# A fitted model's guesses for possibly hypothetical materials

Task: estimate the ML-HSE06 result for a (013)-oriented RbPd2F5 surface (Imma) (from the bulk band edges).
Answer: VBM depth below vacuum 6.49 eV

Q: What does ML-r2SCAN give for Ba8Zr3Ta4O24 (Cmmm)?
A: The electron effective mass is 0.76 m_0.

Task: estimate the ML-r²SCAN with HSE06's shift result for amorphous Ba67Sr33 oxide (remark: a learned potential made the glass; this method failed a lab check).
Answer: predicted Tauc gap 3.40 eV

Task: estimate the ML-HSE06 result for La3SbO7 (Cmcm).
Answer: predicted VBM–CBM gap 4.65 eV